| Formula | Space group | Method | Remark | Predicted VBM–CBM gap [eV] |
|---|---|---|---|---|
| Mo2 Te6 W1 | P21/c | ML-HSE06 | - | 1.20 |
| Na1 O3 Sb1 | R-3 | ML-DD-r2SCANH with spin-orbit coupling | - | 6.46 |
| K2 Nb1 Ni1 S4 | Fddd | ML-HSE06 | - | 2.25 |
| Cu1 S3 Sr1 Yb1 | Cmcm | ML-HSE06 | - | 1.35 |
| Ir1 K1 O4 | C2/c | ML-HSE06 | - | 1.90 |
| ordered Hf0.25Zr0.75N | Cm | ML-HSE06 | - | 0.00 |
| Hf4 O15 Sn5 Zr1 | R-3 | ML-HSE06 | - | 3.20 |
| Ba2 Te4 Th1 | I-42d | ML-DD-r2SCANH with spin-orbit coupling | - | 1.81 |
| Na3Tl3TiO8 | Pmmm | ML-HSE06 | - | 1.89 |
| F5 Ni3 O1 | P21 | ML-HSE06 | - | 2.86 |
| As1 Be1 Li1 S4 | I-4 | ML-GW (G0W0 from r2SCAN) | - | 3.67 |
| Bi3 P2 Sb3 Se14 | P2/m | ML-HSE06 | - | 1.33 |
| Li2 O4 Sn1 Sr1 | I4/mmm | ML-HSE06 | - | 4.21 |
| P4 Pd4 Sr3 | P1 | ML-HSE06 | - | 0.00 |
| Ag1 O1 Yb1 | Pnma | ML-HSE06 | - | 0.00 |
| Br3 Cl1 Cs2 I2 Mg1 | P-1 | ML-HSE06 | - | 2.56 |
| In17 S36 Sb6 U1 | Pm | ML-HSEsol | - | 1.10 |
| C18 Li2 Si8 Tl1 | Imm2 | ML-HSE06 | - | 0.00 |
| Mn4 O13 Sr6 Y1 | P21 | ML-HSE06 | - | 2.56 |
| Cu1 N1 Pd1 Sr2 | P4/mmm | ML-HSE06 | - | 0.00 |
| As3 Nd3 Se2 | Pmmn | ML-HSE06 | 4f levels left out | 0.00 |
| Cu1 In1 Pt1 Se2 Te2 | C2 | ML-DD-r2SCANH with spin-orbit coupling | - | 0.41 |
| HgInAsS | R3m | ML-GW (G0W0 from HSE06) | - | 0.47 |
| BeCd3S4 | Pmmm | ML-G0W0 with spin-orbit coupling | - | 2.14 |